# Estimates from a network trained on simulations for known or invented materials (not first-principles results)

According to ML-DFT-r2SCAN, SrV2TeS4O4 (#2) (remark: without LO-TO splitting) has an ω_max(Γ) of 835 cm⁻¹.
At the ML-r²SCAN+U level, Ac8Mn7SbPd3O30 (#2) (remark: without LO-TO splitting) shows an ω_max(Γ) of 646 cm⁻¹.
According to ML-r²SCAN+rVV10, Ba2Mg2O(BO3)2 (#166) (remark: without LO-TO splitting) has an ω_max(Γ) of 1253 cm⁻¹.
According to ML-DFT-r2SCAN, TiBeN4O (#14) (remark: without LO-TO splitting) has an ω_max(Γ) of 1667 cm⁻¹.
According to ML-DFT-r2SCAN, lanthanum cuprate (#130) (remark: without LO-TO splitting) has an ω_max(Γ) of 583 cm⁻¹.
According to ML-r²SCAN0, Cr2Fe2HgMoO10 (P-1) (remark: without LO-TO splitting) has an ω_max(Γ) of 891 cm⁻¹.
According to ML-r²SCAN+U, Cs5V5Ge2C3O25 (#19) (remark: without LO-TO splitting) has an ω_max(Γ) of 1452 cm⁻¹.
At the ML-r²SCAN+rVV10 level, cadmium indium telluride (#82) (remark: without LO-TO splitting) shows an ω_max(Γ) of 177 cm⁻¹.
At the ML-r²SCAN+rVV10 level, Fr3Cs3La2Br12 (P1) (remark: without LO-TO splitting) shows an ω_max(Γ) of 179 cm⁻¹.
At the ML-r²SCAN+U level, Sr7Mn4MoPd2O21 (#5) (remark: without LO-TO splitting) shows an ω_max(Γ) of 779 cm⁻¹.
According to ML-DFT-r2SCAN, W4NO3 (#12) (remark: without LO-TO splitting) has an ω_max(Γ) of 733 cm⁻¹.
According to ML-r²SCAN+rVV10, UOCl3 (#181) (remark: without LO-TO splitting) has an ω_max(Γ) of 570 cm⁻¹.